Rough figures, taken from calculations and perturbed at random

- 4H-SiC, complex of substitutional aluminum on the silicon sublattice and substitutional chlorine on the carbon sublattice: approximate HSE06 ε(+2/+1) measured down from the conduction band edge 1.06 eV
- rutile SnO2 [P42/mnm], Ga-on-Sn substitution with Ga on the Sn sublattice as its nearest neighbour: approximate HSE06 binding energy for Ga_Sn(-1) + Ga_Sn(-1) → Ga_Sn–Ga_Sn(-2) -0.28 eV
- monoclinic HfO2 [P21/c], Si at a Hf site next to a Ta atom occupying a Hf site: approximate HSE06 (remark: some electrons of Si_Hf–Ta_Hf(-2) may be the host's own; some electrons of Si_Hf(-2) may be the host's own) binding energy (positive if they attract) (Si_Hf(-2) + Ta_Hf(0) → Si_Hf–Ta_Hf(-2)) 0.27 eV
- m-ZrO2, Mg_Zr-Sc_Zr complex: approximate HSE06 reaction energy gain for Mg_Zr(-2) + Sc_Zr(-1) → Mg_Zr–Sc_Zr(-3) -0.07 eV
- wurtzite BeO [P63mc], vacancy on the O sublattice directly beside a single O vacancy: approximate HSE06 (remark: v_O–v_O(+4) may not be converged) pair binding energy (v_O(+2) + v_O(+2) → v_O–v_O(+4)) -2.36 eV
- diamond-cubic C, migration of the vanadium interstitial, q=0, unpaired electrons: 1: approximate r2SCAN meta-GGA migration barrier (in all three dimensions) 2.54 eV
- silicon, indium at a silicon site next to an indium atom occupying a silicon site: approximate HSE06 defect-pair binding energy for In_Si(0) + In_Si(0) → In_Si–In_Si(0) 1.48 eV
- HfZrO4 [Pc], complex of fluorine on the oxygen site and an extra, interstitial oxygen atom, an ordered alloy: approximate HSE06 (remark: the host may rearrange around F_O–O_i(0)) binding energy for all-neutral constituents 3.1 eV
- Ni, O in interstitial configuration, fcc: approximate r2SCAN diffusion barrier (in all three dimensions) 0.89 eV
- wurtzite AlN, substitutional Ge on the Al site and the N interstitial side by side: approximate HSE06 CBM-referenced depth of ε(+2/+1) 4.36 eV
- α-quartz SiO2, B_Si-H_i pair: approximate HSE06 (remark: B_Si–H_i(-2) is lower with its parts further apart; the host may rearrange around B_Si–H_i(-2)) transition level above valence band (0/-2) 6.69 eV
- β-Ga2O3, Li on Ga's site next to Si on Ga's site: approximate HSE06 defect-pair binding energy for Li_Ga(-1) + Si_Ga(+1) → Li_Ga–Si_Ga(0) 1.03 eV